Nb6RhCu [P-6c2], (0001) surface | an ML model of the study of adsorption in HSE06+D4 (starting from r²SCAN's structures) | adsorption energy of Cl by HSE06+D4: -2.72 eV